Estimates, from a fitted model

# ML-estimated bandgap [eV]; ML-estimated Debye temperature θ_D [kelvins]; ML-estimated Young's modulus [GPa]; ML-estimated relative permittivity; ML-estimated bulk modulus B [GPa]
GaSb0.7As0.3 = 0.68, 289, 90, 15, 62
ordered EuCd2Sb0.8P1.2 = 0.87, 221, 71, 21, 51
PrKNd4Mo2O14 = 3.14, 376, 130, 20, 105
ZrK2Se3 = 1.86, 184, 32, 16, 22.3
P2Ca2Pd2O7 = 2.80, 392, 100, 9, 77
Sr3GdAs3O9 = 3.69, 322, 80, 12, 72
PrInSe3 = 1.20, 218, 65, 21, 62
CdSe0.7Te0.3 = 1.48, 174, 42, 10, 49.7